Values estimated by a neural network for materials that may not exist:

- melt-quenched amorphous Si-Y-Al-O-N (cation ratio Si:Y:Al = 49:30:21, N/(N+O) = 0.19): ML-r2SCAN with HSE06's shift (remark: a learned potential made the glass; this method failed a lab check) estimated Tauc-plot optical bandgap 5.18 eV
- interface of Zn0.5625Cd0.4375S with Si0.5Ge0.5 on a (001) Si0.15625Ge0.84375 substrate: ML-HSE06 with spin–orbit coupling (remark: this method failed a lab check) band offset VBM(Zn0.5625Cd0.4375S) − VBM(Si0.5Ge0.5) -1.64 eV
- InSnTe2 (P4/mmm): ML-r2SCAN+rVV10 plasma frequency ω_p 4.69 eV
- NaAl2Hf4C2N5 (R-3m): ML-DFT-PBEsol modulus of elasticity in shear 110 GPa
- YMg4AlAg2Ir (R-3m): ML-DFT-PBEsol electrical resistivity at 300 K 18.5 μΩ·cm
- BaMo3Pb4O10 (P42/mcm), (111) surface: ML-DFT-r2SCAN surface energy γ 0.76 J/m²
- Ca6Y12VCo2Rh3 (Pm-3m): ML-DFT-r2SCAN modulus of elasticity in shear 22.6 GPa
- BaTaNi2SnGe2Ru2 (Imm2): ML-DFT-r2SCAN modulus of elasticity in shear 49 GPa